Values estimated by a neural network for materials that may not exist:

We ran ML-r2SCAN on triclinic NbCo$_6$Si$_8$Ni (P$\bar{1}$, no. 2) and found that its volume is 11.7 Å³/atom.